* tetragonal SrO2 (strontium dioxide) (I4/mmm, No. 139): ML-r2SCAN static relative permittivity 12.1
* VMnCo4Ge2 (Amm2): ML-r2SCAN average linear thermal expansion coefficient at 300 K 11.7 ppm/°C
* interface between Hf5Ga3 and Ga2AsSb (110): ML-r2SCAN interfacial energy γ 0.28 J m-2
* K2Ho2SeS3 (P3m1): ML-r²SCAN+rVV10 CBM effective mass 0.57 m₀
* Mg2Si (110) deposited on MgPdF6 (01-12): ML-r²SCAN+rVV10 with HSE06 band edges valence-band edge of Mg2Si above that of MgPdF6 3.23 eV
* cubic In4As3P (P-43m, No. 215), carbon substituting for phosphorus (CP): ML-r²SCAN+rVV10 with HSE06 band edges (remark: further charges may be stable) acceptor ionization energy (−/0) 0.02 eV
* BaCa2Zr3O9 (P-1), (001) surface, from the bulk band edges: ML-HSE06 valence band maximum below the vacuum level 5.73 eV
* rhombohedral Sb2Te4RuW (R-3m, No. 166): ML-HSE06 estimated Eg 0.55 eV
* monoclinic Hg9Cd6Zn3Mg2Te20 (P2_1/c, No. 14), hydrogen at an interstitial site (H(i)): an ML model of the study of a defect (r²SCAN+rVV10, against HSE06's band edges) (remark: further charges may be stable) defect formation energy at mid-gap under the most favorable growth conditions 1.51 eV
* Th4NpS10 (I4/m), (001) surface, from the bulk band edges: ML-r2SCAN valence band maximum below the vacuum level 5.86 eV
* monoclinic Hf3NaCs4H2F19 (P2_1/m, No. 11): ML-r2SCAN hole effective mass mh* 34 m₀
* a-As0.53S0.47: ML-r²SCAN+rVV10 (remark: a learned potential made the glass) tensile modulus 16.2 GPa